Surrogate-model predictions

Formula & Symmetry & Case & Theory & Result \\
\hline
zircon (ZrSiO$_{4}$) & - & Cu-on-Zr substitution complexed with a Ta-on-Si substitution & ML-estimated hybrid DFT (HSE06) & complex binding energy (> 0 is attractive) for Cu$_{\mathrm{Zr}}^{-}$ + Ta$_{\mathrm{Si}}^{+}$ -> (Cu$_{\mathrm{Zr}}$-Ta$_{\mathrm{Si}}$)$^{0}$ 1 eV \\
alpha-tin monoxide & - & Fe-on-Sn substitution complexed with a C interstitial defect & ML-hybrid DFT (HSE06) & complex binding energy (> 0 is attractive) for Fe$_{\mathrm{Sn}}^{0}$ + C$_{\mathrm{i}}^{2+}$ -> (Fe$_{\mathrm{Sn}}$-C$_{\mathrm{i}}$)$^{2+}$ 0.54 eV \\
bromellite (beryllium oxide) & - & C-on-O substitution complexed with a La-on-Be substitution & ML-predicted hybrid DFT (HSE06) & complex binding energy (> 0 is attractive) for C$_{\mathrm{O}}^{+}$ + La$_{\mathrm{Be}}^{+}$ -> (C$_{\mathrm{O}}$-La$_{\mathrm{Be}}$)$^{2+}$ 1.16 eV \\
hexagonal lanthana & P$\bar{3}$m1 & Mg-on-La substitution complexed with a Ta-on-La substitution & estimated hybrid DFT (HSE06) & complex binding energy (> 0 is attractive) for Mg$_{\mathrm{La}}^{-}$ + Ta$_{\mathrm{La}}^{2+}$ -> (Mg$_{\mathrm{La}}$-Ta$_{\mathrm{La}}$)$^{+}$ 0.56 eV \\